Estimated by a model fitted to DFT

At the ML-predicted HSE06 level, a Ga_Al-Sn_Al pair in α-Al2O3 (#167) shows a binding energy for Ga_Al (q = 0) + Sn_Al (q = +1) → (Ga_Al–Sn_Al) (q = +1) (energy released on pairing) of 0.03 eV. According to ML-predicted HSE06, a K_i-N_i pair in monoclinic ZrO2 has a binding energy for K_i (q = +1) + N_i (q = +2) → (K_i–N_i) (q = +3) (energy released on pairing) of -0.07 eV. At the ML-estimated HSE06 level, an Ag substitutional paired with the vanadium interstitial in diamond cubic Si (#227) shows a binding energy for Ag_Si (q = 0) + vanadium_i (q = +2) → (Ag_Si–vanadium_i) (q = +2) (energy released on pairing) of 1.06 eV. According to ML-predicted HSE06, a C_i-Co_i pair in hexagonal La2O3 (#164) has a binding energy for C_i (q = +4) + Co_i (q = +2) → (C_i–Co_i) (q = +6) (energy released on pairing) of -0.99 eV. At the ML-HSE06 level, a Br_O-Sc_Hf pair in monoclinic HfO2 (#14) shows a binding energy for neutral defects (energy released on pairing) of 5.44 eV. According to ML-estimated HSE06, Ga on C's site next to vanadium (V, which isn't a vacancy) on Si's site in 4H-SiC (P63mc) has a binding energy for Ga_C (q = -1) + vanadium_Si (q = -1) → (Ga_C–vanadium_Si) (q = -2) (energy released on pairing) of -0.29 eV.